Estimates from a network trained on simulations for materials that may not exist (not first-principles results):

Calculations on C11H9I2N3O (space group P-1) with ML-r²SCAN+rVV10 shifted to the HSE06 gap yield a birefringence at 589 nm of 0.65.